Estimates, from a fitted model

Columns: ML-estimated bandgap [eV]; ML-estimated volume per atom [Å³]
Ca3 Cl2 Te2 3.4 30.0
Bi1 Cl1 O10 P6 4.3 15.86
GaAs0.78Sb0.22 0.9 23.9
Cs4PdI6 1.7 47.1
Bi1 Cu2 O6 V1 1.9 12.71
In$_{0.94}$Ga$_{0.06}$Ag$_{1.75}$Sb$_{5.75}$S$_{11}$ 1.5 23.7
In$_{0.2}$Ga$_{0.6}$As$_{0.8}$P$_{0.4}$ 1.2 22.2
AgIn$_{0.04}$Ga$_{0.96}$Se$_2$ 1.7 24.5
Ga5 Te6 (C2/m) 1.4 30.8
Li2 Pb2 S10 Zn1 Zr3 1.8 21.5
Cs4Sn0.8Ca0.2O3 2.7 29.2
Cd2 Gd1 Sc1 Se5 1.7 25.6
Zn0.59Cd2.41P2 0.8 21.9
Bi3 Er1 O6 2.7 16.04
Fe2RuO6 0.73 10.22
Cs2 Hg3 S8 Si2 3.0 27.5
Cd$_{0.5}$Mg$_{0.5}$Cl$_2$ 6.1 24.0
Cd1 La1 O1 S1 2.7 20.1
In2 Li2 Se6 Sn1 2.1 26.5
Dy1 Se3 Tb1 1.5 25.0
CeClCN$_{1.8}$O$_{0.2}$ 3.4 16.06
Mo3 O12 Yb2 3.7 14.73
Mo$_{0.75}$P$_2$W$_{0.25}$O$_7$ 2.0 13.31
Ba2 In1 Pt3 Se11 Y1 1.2 25.4